Estimates, from a fitted model

For each compound: ML-estimated c-axis lattice constant [Å]; ML-estimated shear modulus [GPa]; ML-estimated Debye temperature θ_D [K]; ML-estimated bulk modulus [GPa]
Cu<sub>4</sub>Cl<sub>6</sub>O (No. 186) 8.93, 11.0, 202, 27
Li<sub>3</sub>NdP<sub>2</sub> (No. 164) 7.42, 48.8, 456, 56
RbYbEuH<sub>2</sub>O<sub>2</sub> (No. 139) 13.36, 26.1, 254, 42
I4/mmm CaCu2Sn2 11.39, 22.7, 239, 66
Ag<sub>2</sub>PbWO<sub>6</sub> (No. 146) 15.05, 17.9, 189, 80
KIF<sub>4</sub> (No. 140) 11.07, 8.7, 181, 19
Cs<sub>2</sub>Ce(PS<sub>3</sub>)<sub>2</sub> (No. 147) 8.82, 10.4, 179, 21
SmNiGeH (No. 129) 7.70, 50.1, 336, 100
Dy<sub>3</sub>Fe<sub>13</sub>Ni<sub>2</sub> (No. 191) 5.65, 54, 333, 110
Y<sub>26</sub>Al<sub>9</sub>Ru<sub>8</sub> (No. 127) 10.00, 33.5, 272, 71
CeAuBi<sub>3</sub> (No. 107) 10.98, 20.9, 138, 59
DyMgPt (No. 189) 3.797, 29.1, 209, 90
I-42m Ce2Ru4Ge17 9.34, 64, 337, 110
P-3m1 YZnCuAl2 9.28, 56, 400, 90
P42/nmc Ba2OF2 8.65, 25.9, 259, 59
Sr<sub>2</sub>AlCoO<sub>6</sub> (No. 148) 10.00, 74, 506, 160
FeCl<sub>2.95</sub>F<sub>0.05</sub> (No. 148) 19.50, 11.6, 217, 18